Learned estimates of DFT results (not simulated directly).

Compound; Space group; System; Theory; Remark; Result
antifluorite potassium sulfide; -; (111) slab, from the bulk band edges; ML-HSE06; -; VBM depth below vacuum 3.76 eV
SrHfSb2 (strontium hafnium antimonide); R-3m; -; ML-r²SCAN; -; bulk modulus 56 GPa
Ni (nickel); I4/mmm; isolated Cu solute atom; ML-r²SCAN; -; heat of solution ΔH_sol from the pure element 0.24 eV
Cu2PdGe (copper palladium germanide); I-4m2; -; ML-r²SCAN; -; plasma energy ħω_p 6.86 eV
Na9Eu3V12S26; P-4m2; -; ML-HSE06; -; estimated bandgap 0.50 eV
HoOF (holmium oxyfluoride); P4/nmm; (001) slab; ML-r2SCAN+D4; 4f levels left out; VBM depth below vacuum 7.30 eV
Cd2SnAs4 (cadmium tin arsenide); Pnma; (011) slab; ML-r2SCAN+rVV10; -; VBM depth below vacuum 4.73 eV
Sr2MnGaF5; Cmc21; at 300 K; ML-r2SCAN+rVV10; -; monoisotopic lattice thermal conductivity 1.46 W/m·K
4H-SiC channel with an a-La0.7B0.3O1.5 dielectric; -; -; ML-r2SCAN with hybrid band edges; "a learned potential made the glass; this method failed a lab check"; electron injection barrier 0.78 eV
MgIBr; P-3m1; (0001) slab; ML-r2SCAN+rVV10; -; VBM depth below vacuum 6.80 eV
ordered Hf1.5Zr0.5Au; P4mm; pair of Au_Hf and Hf_Au antisite defects, charge: 0; ML-r²SCAN; -; total energy change on exchanging the positions of two nearby atoms 2.00 eV
HfCaTeO6; P-31c; -; ML-HSE06; -; ε∞ 3.33
PbIF (lead fluoroiodide); Pc; (20-1) slab; ML-r2SCAN+rVV10; -; surface formation energy 0.28 J m⁻²
Y3WN5 (yttrium tungsten nitride); P-43m; H interstitial, in the growth regime where the defect forms most readily; ML-r2SCAN with HSE06 band edges; further charges may be stable; formation energy (EF = Eg/2) 0.27 eV
a-HfO2 with a crystalline W3Cd overlayer, interfacial oxygen 2 nm⁻²; -; -; ML-r²SCAN; "a learned potential made the glass; this method failed a lab check"; effective metal work function 4.10 eV
NaSO2; P2/c; (010) slab, from the bulk band edges; ML-r²SCAN; -; VBM depth below vacuum 5.37 eV
Hg0.4375Zn0.1875Mg0.375S/InxGa1−xAs (x = 0.4375) heterojunction, coherently strained to (001)-oriented Zn0.875Cd0.125Se; -; -; ML-HSE06 + spin-orbit coupling; this method failed a lab check; conduction-band edge of In0.4375Ga0.5625As above that of Hg0.4375Zn0.1875Mg0.375S 0.13 eV
Mn2Au2Te (manganese gold telluride); I-4m2; (112) slab; ML-r²SCAN; -; surface formation energy 0.62 J m⁻²
VO(AsO4) (vanadyl arsenate); Imm2; -; ML-r²SCAN; -; estimated bandgap 2.38 eV
Mg2MnO3 (magnesium manganese oxide); Immm; -; ML-r2SCAN+U; -; shear modulus of elasticity 107 GPa
Ca4Zn3Si; Pmm2; neutral Ca vacancy, Ca-rich; ML-r²SCAN; -; formation enthalpy 1.91 eV
Al(111)/ZnGa2O4(001) stack; -; -; ML-r2SCAN+rVV10 with HSE06 band edges; -; Schottky barrier height for electrons 0.22 eV
Fe; P63/mmc; dilute Si solute; ML-r²SCAN; -; heat of solution ΔH_sol from the pure element -0.98 eV
Zr-Zn-Sn compound Zr2Zn3Sn; Pmmm; -; ML-r²SCAN; -; plasma energy ħω_p 3.48 eV
TlAuO2; R-3m; -; ML-PBEsol; -; bulk modulus 107 GPa
Zr4As2O13; C2; F substituting for O; ML-r2SCAN with HSE06 band edges; further charges may be stable; (0/-) level relative to the valence band maximum 3.22 eV
AlNaP2S6; C2; (100) slab; ML-r2SCAN+rVV10; -; VBM depth below vacuum 6.47 eV
Rh-Au-Zn compound RhAu2Zn; P4/mmm; -; ML-r²SCAN; -; unscreened plasma frequency ωp from the r²SCAN functional 5.36 eV
Mg9Ca3Ge4O4; Cmce; pair of Ca_Ge and Ge_Ca antisite defects, charge: 0; ML-r²SCAN; -; total energy change on exchanging the positions of two nearby atoms 5.91 eV
Na2CuU2Se6; Fmm2; -; ML-r2SCAN+rVV10; -; average electron effective mass 5.2 m_0
Sc-Rh-Al compound Sc2RhAl; Pmma; -; ML-r²SCAN; -; plasma energy ħω_p 3.42 eV
LaTaOF6; Aem2; -; ML-r2SCANh; without LO-TO splitting; highest optical phonon frequency at Γ 902 cm^-1